Machine-learning estimates, not calculations

ML-estimated r2SCAN+rVV10 run on zinc diselenide (100) [Pa-3]/copper indium telluride (001) [I-42d] junction finished: interface separation energy = 0.94 J m⁻²
ML-estimated r2SCAN+rVV10 run on SrPd₅(10-10) [P6/mmm]/TiTc(100) [Pm-3m] junction finished: interface separation energy = 4.4 J m⁻²
ML-estimated r2SCAN+rVV10 run on CaPtO₃(110) [Cmcm]/cuprous oxide (110) [Pn-3m] junction finished: interface separation energy = 1.86 J m⁻²
ML-estimated r2SCAN+rVV10 run on Sc₅Si₃(10-10) [P6₃/mcm]/Co₂FeAl(110) [Fm-3m] junction finished: interface separation energy = 3.82 J m⁻²
ML-estimated r2SCAN+rVV10 run on silicon carbide (110) [F-43m]/Ca₃PN(110) [Pm-3m] junction finished: interface separation energy = 1.59 J m⁻²
ML-estimated r2SCAN+rVV10 run on Fm-3m Ca(100) on Fm-3m Na2S(111) (remark: this method failed a lab check: work of separation) finished: interface separation energy = 0.43 J m⁻²
ML-estimated r2SCAN+rVV10 run on LuIr₂(100) [Fd-3m]/tantalum arsenide (103) [I4₁md] junction finished: interface separation energy = 2.97 J m⁻²
ML-estimated r2SCAN+rVV10 run on Hf₂N₂S(01-11) [P-3m1]/titanium dioxide (101) [P4₂/mnm] junction finished: interface separation energy = 1.67 J m⁻²
ML-estimated r2SCAN+rVV10 run on Nb₅Te₄(110) [I4/m]/Zr₃GeO₈(101) [I-42m] junction (remark: this method failed a lab check: work of separation) finished: interface separation energy = 1.15 J m⁻²
ML-estimated r2SCAN+rVV10 run on Hf₅Te₄(110) [I4/m]/gold(I) iodide (001) [P4₂/ncm] junction (remark: this method failed a lab check: work of separation) finished: interface separation energy = 0.43 J m⁻²
ML-estimated r2SCAN+rVV10 run on silicon(100) [Fd-3m]/copper tungsten sulfide (001) [I-42m] junction finished: interface separation energy = 0.87 J m⁻²
ML-estimated r2SCAN+rVV10 run on thallium(0001) on a lithium carbonate (001) substrate (remark: this method failed a lab check: a work of adhesion's change between two substrates) finished: work of interfacial separation per unit area = 0.36 J m⁻²
ML-estimated r2SCAN+rVV10 run on Pnma CoB(210) on I41/amd YSi2(001) finished: interface separation energy = 3.1 J m⁻²
ML-estimated r2SCAN+rVV10 run on I4/mmm HfH2(112) on P4132 Nb3Al2C(100) finished: interface separation energy = 2.99 J m⁻²
ML-estimated r2SCAN+rVV10 run on chrome carbide (100) [Pnma]/barium oxide (100) [Fm-3m] junction (remark: this method failed a lab check: work of separation) finished: interface separation energy = 1.24 J m⁻²
ML-estimated r2SCAN+rVV10 run on molybdenum phosphide (0001) [P-6m2]/iridium trifluoride (0001) [R-3c] junction (remark: this method failed a lab check: work of separation) finished: interface separation energy = 4.09 J m⁻²
ML-estimated r2SCAN+rVV10 run on platinum monogermanide (001) [Pnma]/MnIr(110) [P4/mmm] junction finished: interface separation energy = 3.33 J m⁻²
ML-estimated r2SCAN+rVV10 run on copper(111) [Fm-3m]/NbPd₃(101) [I4/mmm] junction finished: interface separation energy = 3.57 J m⁻²
ML-estimated r2SCAN+rVV10 run on ceria(110) [Fm-3m]/ThNiSn(110) [F-43m] junction finished: interface separation energy = 1.79 J m⁻²
ML-estimated r2SCAN+rVV10 run on TmTl(111) [Pm-3m]/rubidium iodate (11-20) [R3m] junction (remark: this method failed a lab check: work of separation) finished: interface separation energy = 2.9 J m⁻²
ML-estimated r2SCAN+rVV10 run on LaNi₂(110) [Fd-3m]/Lu₂WO₆(101) [P2/c] junction (remark: this method failed a lab check: work of separation) finished: interface separation energy = 1.89 J m⁻²
ML-estimated r2SCAN+rVV10 run on Y₂BiO₂(001) [I4/mmm]/barium hexafluorosilicate (11-20) [R-3m] junction (remark: this method failed a lab check: work of separation) finished: interface separation energy = 0.73 J m⁻²
ML-estimated r2SCAN+rVV10 run on scandium aluminate (100) [Pnma]/Nb₂Se₉(010) [P-1] junction finished: interface separation energy = 0.64 J m⁻²
ML-estimated r2SCAN+rVV10 run on Pm-3m YbIn(110) on C2/c Cu6Sn5(001) finished: interface separation energy = 2.19 J m⁻²